AgNbO₃/PbHfₓGe₁₋ₓO₃ (x = 0.25) interface, strained to BaTiO₃ (001) by an ML model of a dielectric-dependent hybrid with spin–orbit coupling (remark: this method failed a lab check) → electron barrier from the first layer into the second 0.71 eV
amorphous As48Sb23Ga3Se26 by ML-r2SCAN with HSE06's shift (remark: a learned potential made the glass; this method failed a lab check) → estimated Tauc gap 0.71 eV
NiMg3Si4O12 in P2/c by ML-r²SCAN → shear modulus 78 GPa
(111)-oriented CaIr surface in Pm3̄m by ML-RPBE → adsorption energy of CO by RPBE -2.42 eV
amorphous Sn₀.₆₉Ga₀.₁₉W₀.₁₂O₂.₀₂ by ML-r2SCAN+rVV10 (remark: a learned potential made the glass) → density 6.42 g/cm³
amorphous Te64W20Sn16 oxide by ML-r2SCAN+rVV10 (remark: a learned potential made the glass) → formation energy -1.48 eV/atom
ZrS₂ in P3̄m1, Y incorporated on the Zr sublattice by an ML model of the study of a defect (r2SCAN+rVV10, against HSE06's band edges) (remark: further charges may be stable) → defect's formation energy in mid-gap, under the growth that favours it 0.85 eV
amorphous Si₀.₅₄Y₀.₄₁La₀.₀₅O₁.₇₇ by an ML model of a learned potential → density 3.77 g/cm³
KH2S3 in P-1, (100) surface, from the bulk band edges by ML-HSE → ionization energy 5.51 eV
Cs₂Se₂ in P6̄2m by ML-r2SCAN+rVV10 → shear modulus 5.9 GPa
Fm-3m Rh(100) on Imma Zn2SnO4(001) [spinel (100)] by ML-r2SCAN+rVV10 (remark: this method failed a lab check) → work of separation 1.92 J/m²
CsNO₃-I in Pa3̄ by ML-GGA-PBEsol → bulk modulus 16.9 GPa